hexagonal Cs₂Ca₂BiSb in P6̄2m by ML-r2SCAN+rVV10 -> formation energy -0.93 eV/atom
monoclinic Ag₂NbO₃ in P2₁/c by ML-r2SCAN -> formation energy -1.71 eV/atom
YIr3Ge2 in P6/mmm by ML-r2SCAN -> formation energy -0.68 eV/atom
S3Ni3Ta in F-43m by ML-r2SCAN -> formation energy -0.61 eV/atom
orthorhombic Cu₂HgGeTe₂Se₂ in Imm2 by ML-r2SCAN+rVV10 -> formation energy -0.17 eV/atom
tetragonal YBiSe in I4/mmm by ML-r2SCAN+rVV10 -> formation energy -1.45 eV/atom
InGa5N4 in Cmc21 by ML-r2SCAN -> formation energy -0.39 eV/atom
tetragonal La₄Ti₂SiS₅ in P4/n by ML-r2SCAN -> formation energy -1.92 eV/atom